ML estimates for materials that may not exist

Sr2ZnSeO6 (I4/m) by ML-r2SCAN meta-GGA → electronic dielectric permittivity ε_el (r2SCAN meta-GGA) 4.22
SrCdCr₂O₈ (No. 22) by ML-r2SCAN meta-GGA → ε_∞ 3.83
Cs₂AgNbTe₄ (No. 148) by ML-HSE06 hybrid DFT → ε_∞ 5.48
CaCdGe₄O₆ (No. 1) by ML-HSE06 hybrid DFT → ε_∞ 4.74
Hg₂Er₂O₅ (No. 166) by ML-HSE06 hybrid DFT → ε_∞ 4.05
SrMg₅P₄ (No. 164) by ML-r2SCAN meta-GGA → ε_∞ 7.36
Ba₂Sb₂O₇ (No. 227) by ML-r2SCAN meta-GGA → ε_∞ 4.57
KYZnTe₃ (No. 63) by ML-r2SCAN meta-GGA → electronic dielectric permittivity ε_el (r2SCAN meta-GGA) 6.27
ThPaSb₉PO₂₉ (No. 4) by ML-HSE06 hybrid DFT → ε_∞ 3.80
Mg₃Te₂O (No. 9) by ML-HSE06 hybrid DFT → ε_∞ 4.90
SrMnGeO₄ (No. 62) by ML-r2SCAN+U and HSE06 → ε_∞ 3.17
LiGaO2 (P2/c) by ML-r2SCAN meta-GGA → electronic dielectric permittivity ε_el (r2SCAN meta-GGA) 3.44
La₂WO₆ (No. 13) by ML-r2SCANh → ε_∞ 4.37
Sr₂AgCuSe₂F₂ (No. 115) by ML-r2SCAN meta-GGA → ε_∞ 5.18
KTl₂In₃F₁₂ (No. 162) by ML-r2SCAN meta-GGA → ε_∞ 2.36
CsK₂F₃ (No. 11) by ML-r2SCAN meta-GGA → electronic dielectric permittivity ε_el (r2SCAN meta-GGA) 2.10